Machine-learning estimates, not calculations

| Formula | Space group | System | Method | Remark | Result |
|---|---|---|---|---|---|
| sphalerite ZnTe | - | oxygen–chlorine defect pair (O_Te–Cl_i) | estimated HSE06 | shallow levels aren't counted | transition level above valence band (+1/-1) 0.57 eV |
| rocksalt MgO | - | bromine–carbon defect pair (Br_O–C_O) | ML-predicted HSE06 | - | binding energy (positive if they attract) (Br_O(+1) + C_O(-2) → Br_O–C_O(-1)) 1.56 eV |
| hexagonal La2O3 | - | carbon–oxygen defect pair (C_La–O_La) | surrogate HSE06 | - | binding energy (positive if they attract) (C_La(+1) + O_La(+1) → C_La–O_La(+2)) 1.08 eV |
| cubic diamond (C) | - | aluminum–cobalt defect pair (Al_C–Co_i) | ML-estimated HSE06 | - | binding energy (positive if they attract) (Fermi level at mid-gap) 1.54 eV |
| zinc-blende GaAs | F-43m | interstitial Mn next to interstitial Ni | surrogate HSE06 | - | binding energy (positive if they attract) (Mn_i(0) + Ni_i(0) → Mn_i–Ni_i(0)) 0.33 eV |
| wurtzite ZnO | P63mc | interstitial hydrogen diffusion, -1 charge state | estimated r²SCAN | - | migration barrier 1.12 eV |
| cubic Sc2O3 | - | magnesium–chromium defect pair (Mg_Sc–Cr_i) | surrogate HSE06 | - | binding energy (positive if they attract) (Mg_Sc(-1) + Cr_i(+2) → Mg_Sc–Cr_i(+1)) 1.07 eV |
| alpha-quartz SiO2 | - | carbon–chromium defect pair (C_i–Cr_i) | ML-estimated HSE06 | - | binding energy (positive if they attract) (between neutral defects) 3.16 eV |
| cubic Y2O3 | Ia-3 | Ga on O's site next to Na on Y's site | ML-estimated HSE06 | - | binding energy (positive if they attract) (Ga_O(+1) + Na_Y(-2) → Ga_O–Na_Y(-1)) 1.48 eV |
| cubic BAs | F-43m | Mg on B's site next to interstitial H | surrogate HSE06 | shallow levels aren't counted | transition level below conduction band (0/-2) 0.24 eV |
| monoclinic HfO2 | P21/c | iodine–hafnium defect pair (I_O–Hf_i) | ML-estimated HSE06 | - | binding energy (positive if they attract) (I_O(+1) + Hf_i(+4) → I_O–Hf_i(+5)) -0.46 eV |
| zincblende ZnS | F-43m | diffusion of the Ta_Zn-V_Zn complex, +1 charge state | ML-estimated HSE06 | - | migration barrier 1.77 eV |
| zincblende CdTe | F-43m | interstitial indium diffusion, +3 charge state | ML-r²SCAN | - | migration barrier 1.05 eV |
| 2H-WS2 | - | carbon–tin defect pair (C_S–Sn_W) | surrogate HSE06 | - | binding energy (positive if they attract) (C_S(0) + Sn_W(-1) → C_S–Sn_W(-1)) 0.5 eV |
| monoclinic ZrO2 | P21/c | Ba on Zr's site next to F on O's site | surrogate HSE06 | - | binding energy (positive if they attract) (Ba_Zr(+1) + F_O(+1) → Ba_Zr–F_O(+2)) 0.42 eV |
| diamond cubic Si | Fd-3m | chlorine interstitial defect paired with a vanadium interstitial defect | surrogate HSE06 | shallow levels aren't counted | transition level above valence band (+2/+1) 0.43 eV |